Surrogate-model predictions

ML-predicted r2SCAN+rVV10 predicts that Lu(10-11) [P6_3/mmc] with an Ag(100) [Fm-3m] overlayer has a work of separation of 2.71 J/m².
ML-predicted r2SCAN+rVV10 predicts that PtS2(0001) [P-3m1] with an InGaSb2(112) [P-4m2] [zincblende (110)] overlayer has a work of separation of 0.24 J/m².
ML-predicted r2SCAN+rVV10 gives MgGeN2(010) [Pna2_1] with a CsPbBr3(010) [Pnma] overlayer a work of separation of 0.67 J/m².
ML-predicted r2SCAN+rVV10 predicts that LaNi2(111) [Fd-3m] with a PdSb2(111) [Pa-3] overlayer has a work of separation of 2.68 J/m².